# Predictions of a model fitted to DFT for real and hypothetical materials

Formula, Symmetry, Theory, Speed of sound (longitudinal) [km s⁻¹]
Sn2GeSe6, "Pmmm, No. 47", ML-r²SCAN+rVV10, 2.78
NaNbSiO5, "P1, No. 1", ML-r2SCAN meta-GGA, 6.60